ML estimates for known or invented materials (not calculations):

At the ML-r2SCAN meta-GGA level, Ni13Sn2As5N2 (Ima2) shows an elastic anisotropy (universal index) of 0.132.